Neural-network predictions (not first-principles results)

[ML-r2SCAN shifted to the HSE06 gap] tetragonal Ag2SiF6 [P42/mnm, tetragonal]: predicted excess of the optical onset over the energy gap = 0.90 eV
[ML-hybrid DFT (HSE06)] orthorhombic Fr2PdS2 [Immm, orthorhombic]: high-frequency polarizability α∞ = 22 Å³ per formula unit
[ML-r2SCAN shifted to the HSE06 gap] SiGe5Mo2P2O23 [P1]: predicted excess of the optical onset over the energy gap = 0.09 eV
[ML-DFT (r2SCAN)] monoclinic GaSr3IO6 [C2, monoclinic]: ρ = 5.3 g/cm^3
[ML-DFT (r2SCAN)] cubic CuAuSb [F-43m, cubic]: D(EF) = 0.32 per eV per atom
[ML-r2SCAN+rVV10] orthorhombic Sr3Pd2Ag3 [Cmcm, orthorhombic]: cohesive energy Ec = 3.4 eV atom⁻¹
[ML-DFT (r2SCAN)] orthorhombic TaNiVSe4 [Imma, orthorhombic]: spontaneous magnetization = 0.12 T
[ML-DFT (r2SCAN)] monoclinic Sr2Ag2Pt3 [C2/m, monoclinic]: cohesive energy Ec = 4.3 eV atom⁻¹